* a-SiO2/a-HfO2 interface with Y–Al oxide interlayer (cation ratio 75:25): ML-r²SCAN (remark: a learned potential made the glass; this method failed a lab check; the HfO2 is largely crystalline) threshold shift -0.29 V
* a-SiO2/a-HfO2 interface with Nb–Sc oxide interlayer (cation ratio 50:50): ML-r²SCAN (remark: a learned potential made the glass; this method failed a lab check; the HfO2 is largely crystalline) threshold shift -0.11 V